Estimates, from a fitted model

# ML-estimated band gap [electron volts]; ML-estimated point of fusion [K]; ML-estimated shear modulus [GPa]; ML-estimated Debye θ [K]; ML-estimated energy of formation [eV/atom]
KBr0.97Cl0.03 = 7.2, 981, 7.7, 171, -2.1
Sn0.83Ni0.17O2 = 3.2, 1780, 92, 531, -1.8
Sb2Mn2SiO7 = 3.3, 1253, 35.3, 366, -2.1
Sr3Bi0.848Y0.212N0.97O0.05 = 0.8, 1682, 36.4, 263, -1.1
ZnDyRbTe3 = 1.7, 1356, 13.6, 156, -1.2
La1.8Pr0.2Ti2SiO9 (space group C2/m) = 3.6, 1824, 62, 478, -3.5
In1.25Ga0.75NiSe4 = 1.1, 1156, 18.7, 197, -0.59
Bi1.81Sb0.19YO4Cl = 2.4, 1404, 37.9, 299, -2.2
Zn2N0.636Sn0.0122Ge0.1918 = 1.2, 1022, 45.4, 337, -0.02
Sn3SrCs4I12 = 1.6, 795, 7.4, 116, -1.2
Eu2S3 = 1.7, 1834, 33.7, 264, -2.2
Co0.94Rh0.06Sb3 = 0.25, 1125, 62, 305, -0.18
Y2Na0.3O2.84S0.08 = 5.6, 2288, 64, 479, -3.7
SnZn0.5Cd0.5Ag2Se4 = 1.2, 1087, 14.5, 178, -0.39
InP0.89Sb0.11 (space group F-43m) = 1.1, 1174, 31.8, 284, -0.32
Ti0.86Fe0.14O2 = 2.6, 1770, 80, 644, -3.1
LaSbSe4 = 1.2, 1180, 19.0, 194, -1.0
InBi2Se3.92S0.08Cl = 1.2, 1000, 18.0, 176, -0.55
Cd3Cr2AlYSe9 = 1.3, 1328, 22.6, 220, -0.9
SnS1.81Se0.19 = 1.9, 1005, 22.0, 231, -0.52
TiPb2S4 = 1.1, 1090, 17.7, 191, -0.9
AuI3 = 1.0, 504, 6.9, 104, -0.06
IrSr3NaS6 = 1.5, 1479, 26.9, 260, -1.6
Sr0.4Ba0.6CdGeS4 = 3.1, 1311, 18.7, 236, -1.2